# Neural-network predictions

We ran ML-r2SCAN+rVV10 on KCd(PO2)3 [R3] and found that its net magnetic moment μ is 0.000 μB/atom.
We ran ML-DFT-r2SCAN on TiPtSi4 [F222] and found that its net magnetic moment μ is 0.000 μB/atom.
When Ga6 Li8 Nb9 S50 Ta1 Ti6 [P1, No. 1] is calculated with ML-DFT-r2SCAN, the net magnetic moment μ is 0.000 μB/atom.
When Ca2 Si4 Y1 [P4$_{2}$/mnm, No. 136] is calculated with ML-DFT-r2SCAN, the net magnetic moment μ is 0.000 μB/atom.